| compound | theory | remark | result |
|---|---|---|---|
| a-Si0.82La0.13Al0.05O1.413N0.331 | ML-r²SCAN+rVV10 | a learned potential made the glass | elastic modulus 93 GPa |
| ZnSe(110) contacted by TiIr | ML-r²SCAN with HSE06 band edges | this method failed a lab check | n-type SBH 0.8 eV |
| a-Si54C38H8 (at.%, 2.591 g/cm3) | ML-r²SCAN+rVV10 | a learned potential made the glass | formation energy 0.2 eV/atom |
| a-(SiO2)0.925(La2O3)0.075 | ML-DFT-HSE06 | a learned potential made the glass | estimated band gap E_g including band-tail states 5.9 eV |